Hf$_{2}$Mg$_{5}$C$_{3}$N$_{10}$ (P4$_{1}$22) was studied in ML-HSE06, where its predicted VBM–CBM gap equals 3.50 eV.

P at infinite dilution in face-centered cubic Pt was studied in ML-r2SCAN, where its ΔH$_{sol}$ (elemental solute reference) equals 0.37 eV.

Within ML-r²SCAN and r²SCAN+rVV10, BaZnAl$_{2}$S$_{5}$ (Pna2$_{1}$) is found to have a high-frequency relative permittivity of 4.60.

NPt$_{2}$Sn (Pmmn) was studied in ML-r²SCAN+rVV10, where its predicted VBM–CBM gap equals 0.00 eV.

Neutral Vac$_{O}$ in SrCu$_{3}$O$_{4}$ (Cmmm) (O-rich limit) was studied in ML-r2SCAN, where its defect formation energy equals 2.51 eV.

Ba$_{4}$PtAu (P4/mmm) was studied in ML-r2SCAN, where its predicted VBM–CBM gap equals 0.00 eV.

melt-quenched amorphous 84.4BaO·15.6Li$_{2}$O was studied in ML-r²SCAN with HSE06's shift (remark: a learned potential made the glass; this method failed a lab check), where its predicted optical band gap E$_{g}$ from the Tauc plot equals 3.54 eV.

Within ML-r²SCAN+rVV10, amorphous Te82Sr11Mg7 oxide (remark: a learned potential made the glass) is found to have an E$_{form}$ of -1.38 eV per atom.

Within ML-r2SCAN, amorphous Co72B20Fe8 (remark: a learned potential made the glass) is found to have a mass density of 8.28 g/cm^3.

Within ML-r²SCAN+rVV10 with HSE06 band edges, P63/mmc WB2(0001) on R3m GeTe(11-20) (remark: this method failed a lab check) is found to have an n-type SBH of 0.42 eV.

melt-quenched amorphous 96ZrO$_{2}$·4TeO$_{2}$ was studied in ML-r²SCAN+rVV10 (remark: a learned potential made the glass), where its E$_{form}$ equals -3.57 eV per atom.

Within an ML model of a dielectric-dependent hybrid + SOC, La$_{0.5}$Bi$_{0.5}$Ga$_{0.5}$In$_{0.5}$O$_{3}$/NaTaO$_{3}$ on a (001) KTaO$_{3}$ substrate (remark: this method failed a lab check) is found to have a valence band lineup (La$_{0.5}$Bi$_{0.5}$Ga$_{0.5}$In$_{0.5}$O$_{3}$ measured from NaTaO$_{3}$) of 0.79 eV.

RhPtSb$_{2}$ (P$\bar{6}$m2) was studied in ML-r2SCAN, where its formation energy equals -0.45 eV per atom.

Cu$_{2}$ZnSnSe$_{4}$ (001) contacted by SrTl (110), lattice match 4 was studied in ML-r²SCAN+rVV10 with HSE06 band edges (remark: this method failed a lab check), where its n-type SBH equals 0.00 eV.

Within ML-r2SCAN, the (20-1) surface of La3Rh2Pt (P21/m) is found to have a surface energy of 0.89 J m⁻².

Zr$_{13}$Ti$_{3}$Sb$_{4}$N$_{3}$ (Pmmm) was studied in ML-r2SCAN, where its direction-averaged coefficient of linear thermal expansion (CLTE) at room temperature equals 8.0 ppm/°C.

Within ML-r²SCAN+rVV10 with HSE06 band edges, Pd (001) on GeO$_{2}$ (100) (rutile type) is found to have an n-type SBH of 0.01 eV.

Within ML-r²SCAN+rVV10, SiSnAs$_{2}$Se$_{2}$ (P2$_{1}$) is found to have a CBM effective mass of 0.49 m_e.

Within ML-r2SCAN, CaZrIr$_{4}$Si$_{4}$ (P4/mmm) is found to have a modulus of rigidity (G) of 112 GPa.

Within ML-r²SCAN+U, MgCu2Ni6O9 (P3) is found to have a bulk modulus K of 194 GPa.

Within ML-r²SCAN+rVV10 with HSE06 band edges, SrS (100) contacted by Ti$_{2}$GaN (10$\bar{1}$0) (remark: this method failed a lab check) is found to have an n-type SBH of 0.71 eV.

Within ML-r2SCAN, Ba$_{3}$Cd$_{3}$Tc$_{3}$Pt$_{2}$O$_{18}$ (P4mm) is found to have a bulk modulus K of 130 GPa.

SiPSe (P21/c) was studied in ML-r²SCAN+rVV10, where its formation energy equals -0.29 eV per atom.

Within ML-r²SCAN+U, Cu$_{3}$V$_{4}$O$_{12}$ (Cm) is found to have an intraband plasma frequency of 0.66 eV.